ML-r2SCAN predicts that PbTcNa2 (space group R3m, rhombohedral) has an interband contribution to ε2 at 0.5 eV of 13.3.
ML-r2SCAN predicts that Al2Ni2Sr (space group Cmcm, orthorhombic) has an interband contribution to ε2 at 0.5 eV of 66.
ML-r2SCAN predicts that Sn5InCu4 (space group Immm, orthorhombic) has an interband contribution to ε2 at 0.5 eV of 133.
ML-r2SCAN predicts that GaZn4Mg (space group F-43m, cubic) has an interband contribution to ε2 at 0.5 eV of 180.
ML-r2SCAN predicts that Cu12Zr3Hf3CaAs2 (space group P-3m1, trigonal) has an interband contribution to ε2 at 0.5 eV of 69.
ML-r2SCAN gives WTa3Ge2C2 (space group P3m1, trigonal) an interband contribution to ε2 at 0.5 eV of 43.8.
ML-r2SCAN predicts that BaNiPRhAu (space group Cmmm, orthorhombic) has an interband contribution to ε2 at 0.5 eV of 33.1.
ML-r2SCAN gives Ga3Pd4Ca2P (space group P-4m2, tetragonal) an interband contribution to ε2 at 0.5 eV of 82.
ML-r2SCAN gives Zn3Pd4Y (space group R-3m, rhombohedral) an interband contribution to ε2 at 0.5 eV of 78.
ML-r2SCAN gives Al2HgBa (space group P-6m2, hexagonal) an interband contribution to ε2 at 0.5 eV of 27.7.
ML-r2SCAN predicts that RuNi2BaB (space group P4/mmm, tetragonal) has an interband contribution to ε2 at 0.5 eV of 25.8.
ML-r2SCAN gives Au2InMgLa2Sr2 (space group F-43m, cubic) an interband contribution to ε2 at 0.5 eV of 67.
ML-r2SCAN gives Al2CuLi (space group Fm-3m, cubic) an interband contribution to ε2 at 0.5 eV of 13.0.
ML-r2SCAN gives Ni3GaAl (space group C2/m) an interband contribution to ε2 at 0.5 eV of 68.
ML-r2SCAN predicts that Zr3Ge (space group Pm-3n, cubic) has an interband contribution to ε2 at 0.5 eV of 83.
ML-r2SCAN gives Ga7Co5La (space group Imm2, orthorhombic) an interband contribution to ε2 at 0.5 eV of 73.
ML-r2SCAN predicts that AuPdSe2 (space group R-3m, rhombohedral) has an interband contribution to ε2 at 0.5 eV of 13.6.
ML-r2SCAN gives MnMoAs (space group P-62m) an interband contribution to ε2 at 0.5 eV of 54.
ML-r2SCAN gives Pd2BaSi (space group Pmmn, orthorhombic) an interband contribution to ε2 at 0.5 eV of 19.5.
ML-r2SCAN gives NbNiRu2 (space group P4/mmm, tetragonal) an interband contribution to ε2 at 0.5 eV of 68.
ML-r2SCAN predicts that Zn2NbZr3 (space group P4/mmm, tetragonal) has an interband contribution to ε2 at 0.5 eV of 65.
ML-r2SCAN gives Ti8Sb (space group I4/mmm, tetragonal) an interband contribution to ε2 at 0.5 eV of 79.
ML-r2SCAN gives MnNi9Si2 (space group P4/mmm) an interband contribution to ε2 at 0.5 eV of 64.
ML-r2SCAN gives Li3Sc9InGa3Ag12 (space group P2/m) an interband contribution to ε2 at 0.5 eV of 78.
ML-r2SCAN gives GaNiP (space group P-62m, hexagonal) an interband contribution to ε2 at 0.5 eV of 50.
ML-r2SCAN gives Bi16Nb7TiLa48 (space group C2/c, monoclinic) an interband contribution to ε2 at 0.5 eV of 76.
ML-r2SCAN predicts that Ga8NbSc2 (space group P4/mmm, tetragonal) has an interband contribution to ε2 at 0.5 eV of 70.
ML-r2SCAN predicts that MnY3Ca (space group Pm-3m, cubic) has an interband contribution to ε2 at 0.5 eV of 45.0.
ML-r2SCAN predicts that Pt5Ir3Ga2Mg4Ba5 (space group P2/m, monoclinic) has an interband contribution to ε2 at 0.5 eV of 39.8.
ML-r2SCAN gives ZnPd2Mg4 (space group R-3m, rhombohedral) an interband contribution to ε2 at 0.5 eV of 81.
ML-r2SCAN predicts that SrBi2GaAl (space group P4/nmm) has an interband contribution to ε2 at 0.5 eV of 21.9.
ML-r2SCAN predicts that Si2Rh3Al9 (space group Cmcm, orthorhombic) has an interband contribution to ε2 at 0.5 eV of 25.9.